This document contains no calculations or measurements, only machine-learned estimates of what each named method would give. Some random noise has been added.

In the ML-r2SCAN+rVV10 description of Ir(111) on B-ended VB2(0001) (aluminium diboride structure) with an amount of C equivalent to 1/3 ML between them (remark: this method has passed no lab check, and failed one on pairs that react), the relaxed work of separation (impurity left on the energetically preferred surface) is 2.7 J/m².
We report the ML-HSE06 pair binding energy (neutral charge states, negative if unbound) for the La vacancy next to a single Ca atom replacing La in hexagonal La2O3 as -1.0 eV.
In ML-r2SCAN+rVV10, the relaxed separation work associated with an overlayer of W(110) on SrMoO3(110) (cubic perovskite structure) with a sheet density of 9.0e14 Si atoms per cm² at the buried interface (remark: this method has passed no lab check, and failed one on pairs that react) is 2.1 J/m2.
With exchange and correlation described by ML-HSE06, the binding energy (energy released when two neutral defects form a neutral pair) for a single Zr interstitial in the first coordination shell of one S atom in place of a host O atom in ZrO2 (P21/c) is about 0.7 eV.
The value we adopt for the ML-HSE06 neutral binding energy (referenced to the two isolated neutral defects, positive if pairing is favoured) of a single Al atom replacing Mo and the Hf_Mo substitutional defect side by side in monolayer MoS2 is 0.50 eV.
The ML-r2SCAN functional places the segregation energy (minimum dopant energy over interface sites minus its energy within the semiconductor) for the Pd interstitial sitting between the Mo3Si film and the Ge(111) surface (remark: an idealized interface) at about -2.30 eV.
Note that the ML-HSE06 defect-pair binding energy (all species neutral, positive for attraction) for an adsorbed Ag atom as a nearest neighbour of the Na adatom in monolayer MoS2 is about 0.87 eV.
The ML-r2SCAN prediction for the dopant segregation energy (best interface site relative to the semiconductor interior, negative if the interface is preferred) of the Zr5Ge3/Si(110) heterointerface hosting the Cr interstitial (remark: an idealized interface) is -2.5 eV.
The neutral-state binding energy obtained with ML-HSE06 for SiGe, ordered as zinc blende (the real alloy is random) containing substitutional Be on the Si site and interstitial Hf as nearest neighbours is 2.0 eV.
